Surrogate-model predictions

| compound | theory | remark | W_sep [J m-2] |
|---|---|---|---|
| Im-3m Nb(100) on Pm-3m BaMoO3(100) | estimated r²SCAN+rVV10 | - | 3.6 |
| P63/mmc Ti3SiC2(0001) on P-3m1 CaZn2As2(0001) | estimated r²SCAN+rVV10 | this method failed a lab check: work of separation | 2.8 |
| LaGa₂(0001) covered by Zr₃AlN(001) | estimated r²SCAN+rVV10 | - | 2.7 |
| Pm-3m AuZn(110) on P6/mmm YCu5(11-21) | estimated r²SCAN+rVV10 | - | 2.9 |
| AlN(10-10) covered by TiRu(111) | estimated r²SCAN+rVV10 | this method failed a lab check: work of separation | 2.5 |
| baryte-structured BaSO₄(100) covered by Zr(0001) | estimated r²SCAN+rVV10 | this method failed a lab check: a work of adhesion's change between two substrates | 1.2 |
| SiC₂N₄(110) covered by Pt₂Ge₃(100) | estimated r²SCAN+rVV10 | this method failed a lab check: work of separation | 0.5 |
| Tc(0001) covered by LaMg(100) | estimated r²SCAN+rVV10 | - | 3 |
| P63/mmc Tm(0001) on Pbam Ru5Si3(110) | estimated r²SCAN+rVV10 | - | 4.3 |
| P-3m1 La2O3(01-11) on R-3m NaN3(01-12) | estimated r²SCAN+rVV10 | - | 0.6 |
| PtAs₂(110) covered by VN(100) | estimated r²SCAN+rVV10 | this method failed a lab check: work of separation | 1.3 |
| SnF₄(001) covered by Au(111) | estimated r²SCAN+rVV10 | this method failed a lab check: work of separation | 0.3 |
| P-3m1 Ag2F(10-10) on I-42d CuGaTe2(110) | estimated r²SCAN+rVV10 | this method failed a lab check: work of separation | 1.1 |
| Cmce Ga(001) on R-3m GeSb2Te4(0001) | estimated r²SCAN+rVV10 | this method failed a lab check: work of separation | 0.6 |
| Pm-3m RuAl(110) on P63/mmc Mg(10-11) | estimated r²SCAN+rVV10 | - | 2.7 |
| C2/c BiVO4(010) on Pnma Cs2S(100) | estimated r²SCAN+rVV10 | - | 0.5 |
| CaP(10-10) covered by GdGaO₃(001) | estimated r²SCAN+rVV10 | - | 1.8 |
| HfH₂(112) covered by ZrTe₃(001) | estimated r²SCAN+rVV10 | - | 1.4 |
| N-terminated δ-MoN-structured MoN(11−20) covered by TiAl(101) | estimated r²SCAN+rVV10 | this method has passed no lab check, and failed one on pairs that react | 3.5 |
| rhombohedral perovskite-structured LaAlO₃(10−10) covered by Pb(111) | estimated r²SCAN+rVV10 | this method failed a lab check: a work of adhesion's change between two substrates | 0.5 |
| TeO₂(101) covered by Tl(10-11) | estimated r²SCAN+rVV10 | this method failed a lab check: work of separation | 0.6 |
| NiSb(10-10) covered by Ni₃B(011) | estimated r²SCAN+rVV10 | - | 2.6 |
| RbLuO₂(0001) covered by Ti₃AlC₂(0001) | estimated r²SCAN+rVV10 | this method failed a lab check: work of separation | 0.5 |
| Ba₃P₂O₈(0001) covered by Pt(100) | estimated r²SCAN+rVV10 | this method failed a lab check: work of separation | 0.5 |
| I4/mmm In(110) on Pnma Ca2Si(001) | estimated r²SCAN+rVV10 | this method failed a lab check: work of separation | 1.3 |
| Ir₂Si(001) covered by ScSe(100) | estimated r²SCAN+rVV10 | - | 2.9 |
| BaMgF₄(010) covered by ZrIr₃(100) | estimated r²SCAN+rVV10 | this method failed a lab check: work of separation | 1 |
| MoB₂(10-14) covered by Pt₂Si(100) | estimated r²SCAN+rVV10 | - | 3.3 |
| P2/c ScNbO4(010) on P2/c MgWO4(010) | estimated r²SCAN+rVV10 | - | 1.8 |
| Cu₃Al(001) covered by TbAs(100) | estimated r²SCAN+rVV10 | - | 1.7 |
| Ni₃Sn₄(100) covered by ScGe(010) | estimated r²SCAN+rVV10 | - | 2.5 |
| PaAs(100) covered by MnPt(001) | estimated r²SCAN+rVV10 | - | 3.6 |